Machine-learning estimates, not calculations

quartz (SiO2) (space group P3221), Li_i-Na_i complex | ML-predicted HSE06 | binding energy evaluated at mid-gap: -1.1 eV
HfZrO4 (space group Pc), O vacancy paired with a F_i interstitial, an ordered alloy | ML-estimated HSE06 | neutral complex dissociation energy: 3.75 eV
β-Ga2O3, substitutional C on the Ga site immediately neighbouring Lu occupying one Ga site | ML-estimated HSE06 | binding energy (positive if they attract) (between neutral defects): 0.41 eV
cubic GaAs, germanium atom occupying a gallium site paired with a gallium vacancy | estimated HSE06 | defect-pair binding energy for Ge_Ga(+1) + v_Ga(-3) → Ge_Ga–v_Ga(-2): 0.92 eV